Machine-learning estimates, not calculations

Formula; System; Functional; Pairing energy (positive if bound) for (B_Si–Cu_i)^{0} from B_Si^{-1} + Cu_i^{+1} [eV]
4H-SiC; B–Cu defect pair (B_Si–Cu_i); ML-estimated HSE06; 1.47